Estimated by a model fitted to DFT

compound; space group; system; functional; result
4H-silicon carbide; -; Se incorporated on the C sublattice next to vanadium incorporated on the C sublattice; ML-hybrid DFT (HSE06); binding energy for (Se_C–vanadium_C)•• from Se_C•• + vanadium_C× (energy released on pairing) 0.26 eV
silicon; -; Sb at a substitutional site next to a Fe interstitial defect; ML-predicted hybrid DFT (HSE06); binding energy for (Sb_Si–Feᵢ)•• from Sb_Si• + Feᵢ• (energy released on pairing) -0.4 eV
aluminum nitride; -; vacant Al site next to a vacant Al site; ML-hybrid DFT (HSE06); binding energy for (Va_Al–Va_Al)′′′ from Va_Al′′ + Va_Al′ (energy released on pairing) -0.14 eV
beta-gallium oxide; C2/m; Mo incorporated on the Ga sublattice next to Na incorporated on the Ga sublattice; surrogate hybrid DFT (HSE06); binding energy for neutral defects (energy released on pairing) 4.47 eV
h-BN; P63/mmc; Ca on B's site next to I on N's site; surrogate hybrid DFT (HSE06); binding energy for EF = Ev + Eg/2 (energy released on pairing) 3.48 eV
wurtzite GaN; P63mc; In on Ga's site next to Zr on Ga's site; ML-hybrid DFT (HSE06); binding energy for (In_Ga–Zr_Ga)• from In_Ga× + Zr_Ga• (energy released on pairing) 0.02 eV
HfSiO4; I41/amd; Mo on Hf's site next to Na on Hf's site; ML-estimated hybrid DFT (HSE06); binding energy for neutral defects (energy released on pairing) 4.8 eV
monoclinic ZrO2; P21/c; S on O's site next to Ta on Zr's site; estimated hybrid DFT (HSE06); binding energy for n-type limit, EF = Ec (energy released on pairing) 0.54 eV
zinc oxide; -; vacant O site next to a Li interstitial defect; estimated hybrid DFT (HSE06); binding energy for (Va_O–Liᵢ)••• from Va_O•• + Liᵢ• (energy released on pairing) -0.88 eV
HfZrO4; Pc; Ag on Hf's site next to Y on Hf's site, an ordered alloy; surrogate hybrid DFT (HSE06); binding energy for neutral defects (energy released on pairing) 0.79 eV
tetragonal strontium titanate; -; Mg incorporated on the Sr sublattice next to Ta incorporated on the Sr sublattice; estimated hybrid DFT (HSE06); binding energy for (Mg_Sr–Ta_Sr)••• from Mg_Sr× + Ta_Sr••• (energy released on pairing) 0.13 eV
gallium arsenide; -; Sn incorporated on the Ga sublattice next to a Li interstitial defect; surrogate hybrid DFT (HSE06); binding energy for (Sn_Ga–Liᵢ)•• from Sn_Ga• + Liᵢ• (energy released on pairing) -0.32 eV